Predictions of a model fitted to DFT for possibly hypothetical materials (not simulated directly).

We ran ML-DFT (r2SCAN) on the (010) surface of Hf2ScCAu2Al3 [Amm2] and found that its mean in-plane tensile surface stress is 1.36 N/m.